Predictions of a model fitted to DFT for real and hypothetical materials (not first-principles results):

Formula, Symmetry, Theory, F_vib(298 K) [meV/atom]
Sr2ScGaO5, Cmc21, ML-r2SCAN, 29